A fitted model's guesses for known or invented materials (not simulated directly)

| formula | symmetry | system | theory | migration barrier [eV] |
|---|---|---|---|---|
| SnGa<sub>4</sub>O<sub>7</sub> | Pmn2<sub>1</sub> | O vacancy diffusion, ion charge: 2, path: the easiest | ML-HSE06 on a learned potential's paths | 0.9 |
| Au3V2Sn | Cmmm | Au migration by the interstitial mechanism, path: the easiest | ML-r2SCAN on a learned potential's paths | 0.2 |
| TiBa<sub>2</sub>SiP<sub>4</sub> | I-42d | diffusion of interstitial Ti, ion charge: 1, path: the easiest | ML-r2SCAN+rVV10 on a learned potential's paths | 1.0 |
| CuMnVS4 | Imm2 | S migration by the vacancy mechanism, charge: -2, path: the easiest | ML-r2SCAN+rVV10 on a learned potential's paths | 0.8 |
| HfZn<sub>2</sub>O<sub>4</sub> | R-3 | Zn vacancy diffusion, ion charge: 2, path: the easiest | ML-r2SCAN on a learned potential's paths | 0.7 |
| SrGe<sub>4</sub>O<sub>9</sub> | P-6c2 | diffusion of interstitial Sr, ion charge: 2, path: the easiest | ML-HSE06 on a learned potential's paths | 2.0 |
| Rb2UO4 | I4/mmm | O migration by the interstitial mechanism, path: the easiest | ML-r2SCAN on a learned potential's paths | 1.5 |
| C<sub>14</sub>H<sub>15</sub>NO<sub>2</sub> | Aea2 | O vacancy diffusion, ion charge: -2, path: the easiest | ML-HSE06 on a learned potential's paths | 1.2 |
| Rh<sub>2</sub>PtZnO<sub>6</sub> | Cmmm | Zn vacancy diffusion, path: the easiest | ML-r2SCAN on a learned potential's paths | 0.7 |
| Zn<sub>2</sub>LiGe | F-43m | Ge vacancy diffusion, path: the easiest | ML-r2SCAN on a learned potential's paths | 0.5 |
| cadmium germanium diphosphide | I-42d | Cd vacancy diffusion, ion charge: 2, path: the easiest | ML-HSE06 on a learned potential's paths | 0.9 |
| TiHf<sub>3</sub>Ba<sub>4</sub>O<sub>12</sub> | I4mm | O vacancy diffusion, ion charge: -2, path: the easiest | ML-HSE06 on a learned potential's paths | 0.8 |